# Surrogate-model predictions (not calculations)

We ran ML-r2SCAN+rVV10 with HSE06 band edges on monoclinic lead sesquioxide (100) grown on cubic lithium sulfide (110) and found that its valence offset (film less substrate) is -0.3 eV.
We ran ML-HSE06 hybrid DFT on Ca at the Bi position in BaBi2B4O10 (space group P21/c) (remark: further charges may be stable) and found that its transition level above valence band (0/-1) is 0.7 eV.
When CuPaO(AcO4) (space group C2/c) is calculated with ML-r2SCAN meta-GGA, the shear modulus is 39 GPa.
When the ZrPdGa(10-11) surface (space group P-62m) is calculated with ML-r2SCAN meta-GGA, the work function is 3.8 eV.
When RuSr on amorphous Al2O3 is calculated with ML-r2SCAN meta-GGA (remark: a learned potential made the glass; this method failed a lab check), the effective work function is 3.3 eV.
When Ba3Ge(SeO4)4 (space group Pm) is calculated with ML-r2SCAN meta-GGA, the mean electron mass is 1.0 electron masses.
When the As_Na + Na_As antisite pair in NaAsF6 (space group Fm-3m) (charge: 0) is calculated with ML-r2SCAN meta-GGA, the energy to exchange two nearby atoms is 6.2 eV.
When Sn2Se3Te (space group P-1) is calculated with ML-HSE06 hybrid DFT, the predicted band gap is 0.5 eV.
When BaTa8O14 (space group Pbam) is calculated with ML-r2SCAN meta-GGA, the mean lattice thermal conductivity with one isotope of each element at 300 K by the Boltzmann equation in r2SCAN is 9 W/(m K).
We ran ML-HSE06 hybrid DFT on TaGeH (space group P-43m) and found that its predicted band gap is 0.1 eV.
We ran an ML model of a learned potential on a-Ga0.16As0.44S0.4 and found that its density is 3.7 g/cm³.
When Tl3Sb2AsTe6 (space group C2/m) is calculated with ML-r2SCAN+rVV10, the hole mass is 0.17 m_e.
We ran ML-r2SCAN meta-GGA on K3Sr6Fe2Co2H9F18 (space group Pmma) and found that its electronic permittivity by r2SCAN is 2.6.
We ran ML-r2SCAN meta-GGA on Mn6InP (space group P2/m) and found that its bulk modulus is 77 GPa.
When orthorhombic molybdenum trioxide (100) with an anti-ThCr2Si2-type Gd2BiO2(001) overlayer is calculated with ML-r2SCAN+rVV10 (remark: this method failed a lab check), the work of separation is 3.3 J/m².
We ran ML-r2SCAN meta-GGA on a neutral O vacancy in Ba10GdY4Cu15O35 (space group Pmmm) (O-rich) and found that its defect formation energy is 0.9 eV.
When La3Rh2(FN)2N (space group I4/mmm) is calculated with ML-r2SCAN meta-GGA, the energy of formation is -2.0 eV per atom.
We ran ML-r2SCAN+D4 on SnSiAs2 (space group R3m) and found that its shear modulus is 20 GPa.
When Cl at the O position in Cs3VO2S2 (space group Imm2) (optimal growth conditions for forming the defect) is calculated with ML-r2SCAN with HSE06 band edges (remark: further charges may be stable), the formation energy with Fermi level in mid gap is 1.3 eV.
When Zr2CBi2 (space group R-3m) is calculated with ML-r2SCAN, quasi-harmonic to first order, the mean linear thermal expansion at 300 K by r2SCAN is 11 10⁻⁶/K.
When orthorhombic molybdenum trioxide (100) grown on orthorhombic strontium hafnate (001), coincidence cell 2 is calculated with ML-r2SCAN+rVV10 with HSE06 band edges, the valence offset (film less substrate) is -1.6 eV.
When the Fe3Co2Si(110) surface (space group P4/mmm) is calculated with ML-r2SCAN meta-GGA, the work function is 4.8 eV.
When a N-site vacancy in RaZrN2 (space group P4/nmm) is calculated with ML-HSE06 hybrid DFT (remark: further charges may be stable), the transition level above valence band (+1/0) is 2.1 eV.
When Fm-3m NbN(100) on Fd-3m La2Zr2O7(110) is calculated with ML-r2SCAN+rVV10 with HSE06 band edges (remark: this method failed a lab check), the electron barrier is 1.4 eV.
We ran ML-r2SCAN+rVV10 with HSE06 band edges on I41/amd LuPO4(110) on Fm-3m PbTe(100) and found that its valence offset (film less substrate) is -4.3 eV.
When NaRe3As2 (space group C2/m) is calculated with ML-r2SCAN meta-GGA, the bulk modulus is 81 GPa.
When a-Si0.5Zr0.35B0.15O1.93 is calculated with ML-r2SCAN with HSE06's shift (remark: a learned potential made the glass; this method failed a lab check), the predicted Tauc gap is 5.7 eV.
We ran ML-r2SCAN+U on CaSbO3 (space group P-3c1) and found that its predicted band gap is 1.8 eV.
We ran ML-r2SCAN+U on LuNiO2 (space group P63/mcm) and found that its energy of formation is -2.5 eV per atom.
We ran ML-r2SCAN on a learned potential's paths on F interstitial migration in NbOF3 (space group P212121) (ion charge: -1, path: the easiest) and found that its migration barrier is 0.4 eV.
When a-Ba0.76Si0.14Hf0.1O1.24 is calculated with ML-r2SCAN+rVV10 (remark: a learned potential made the glass), the Young's modulus is 46 GPa.
When the LaY3O6(21-31) surface (space group R-3) is calculated with ML-BEEF-vdW, on RPBE's structures, the adsorption energy of Cl by BEEF-vdW is -1.2 eV.